# Values estimated by a neural network for materials that may not exist (not simulated directly)

[ML-r²SCAN+rVV10] AgLuS₁₀ (Cmcm, No. 63), (130) slab: surface energy = 0.22 J m⁻²
[ML-r²SCAN+rVV10] AgLaBaS₃ (C2/m, No. 12), (311̄) slab: surface energy = 0.60 J m⁻²